A fitted model's guesses for known or invented materials (not calculations).

PdSeO4 (C2/c, No. 15), H_i center; ML-r2SCAN with HSE06 band edges (remark: further charges may be stable); (0/-1) defect level above the top of the valence band: 1.7 eV
a-SiO2/a-HfO2 heterostructure with a ternary oxide interlayer of 50 cation% Gd and 50 cation% Sn; ML-r2SCAN meta-GGA (remark: a learned potential made the glass; this method failed a lab check; the HfO2 is largely crystalline); threshold voltage shift: -0.23 V
YMg11Zn (C2/m, No. 12); ML-r2SCAN meta-GGA; plasma frequency ω_p: 4.5 eV
Y6Ge4SiTe (Pmmn, No. 59), (001) slab; ML-r2SCAN meta-GGA; energy of adsorption of OOH (r²SCAN meta-GGA): 2.7 eV
Cu2CdGeSe4 (I-42m, No. 121), Sb_Se center, in the growth that favours it most; ML-r2SCAN with HSE06 band edges (remark: further charges may be stable); defect formation energy E^f for a mid-gap Fermi level: 1.4 eV
Os(0001) on SrHfO3(001) (orthorhombic perovskite structure); ML-r2SCAN+rVV10 (remark: this method failed a lab check); interfacial work of separation: 1.6 J/m^2
glassy aluminum tantalum barium hafnium oxynitride (Ta/(Al+Ta+Ba+Hf) = 0.23, Ba/(Al+Ta+Ba+Hf) = 0.17, Hf/(Al+Ta+Ba+Hf) = 0.12, N/(N+O) = 0.35); ML-r2SCAN+rVV10 (remark: a learned potential made the glass); density (d): 5.9 g/cc
SrZnO2(001) (Pnma) with a RbPrSe2(10-14) (R-3m) overlayer; ML-r2SCAN+rVV10 with HSE06 band edges (remark: 4f levels left out); hole barrier from RbPrSe2 into SrZnO2: 1.4 eV
Co(0001)/Ti-terminated Ti5Si3(10−11); ML-r2SCAN+rVV10 (remark: this method failed a lab check); interfacial work of separation: 3.9 J/m^2
amorphous Ni77Pb23 oxide; ML-r2SCAN meta-GGA (remark: a learned potential made the glass); static relative permittivity ε_r: 16
Ti11InO24 (P1); ML-HSE06, on the structure from r2SCAN+U; high-frequency dielectric constant: 5.9
glassy S0.9Si0.06As0.04; an ML model of a learned potential; mass per unit volume: 2.0 g/cc
NiNb2O4(SO3)2 (P-1, No. 2), (001) slab, from the bulk band edges; ML-r2SCAN+U; ionization potential: 7.0 eV
Lu2O3(110) (Ia-3) with an InNbO4(010) (P2/c) overlayer; ML-r2SCAN+rVV10 with HSE06 band edges; hole barrier from InNbO4 into Lu2O3: -0.6 eV
LaS on InGaAs2(001); ML-r2SCAN meta-GGA; energy per unit interface area: 0.3 J/m^2
Sb2Se3 (Pnma, No. 62), Te_Sb center, in the growth that favours it most; ML-r2SCAN+rVV10 with HSE06 band edges (remark: further charges may be stable); defect formation energy E^f for a mid-gap Fermi level: 0.4 eV
ZnBe2Se3 (Cc), (010) surface; ML-RPBE; E_ads of OH (RPBE): 0.9 eV
glassy In0.35Ge0.33S0.32; ML-r2SCAN+rVV10 (remark: a learned potential made the glass); elastic modulus (E): 51 GPa
Sr3ZrNb3HgO13 (C2/m, No. 12); ML-HSE06 hybrid DFT; high-frequency dielectric constant: 4.8
TlGdCu2F8 (I422, No. 97), (112) slab; ML-r2SCAN meta-GGA; specific surface energy: 0.4 J/m^2
Ba3AlAs3 (Pnma), (101) surface; ML-r2SCAN meta-GGA; ionization potential: 2.4 eV
CaZnP (C2/m), P vacancy; ML-r2SCAN with HSE06 band edges (remark: further charges may be stable); (+1/0) defect level above the top of the valence band: 0.7 eV
SrHBr (P4/nmm, No. 129); ML-r2SCAN and r2SCAN+rVV10; static dielectric constant: 8
Ag6NbTaTe8 (P-42m, No. 111), v_Ta center, in the growth that favours it most; ML-r2SCAN+rVV10 with HSE06 band edges (remark: further charges may be stable); defect formation energy E^f for a mid-gap Fermi level: 2.0 eV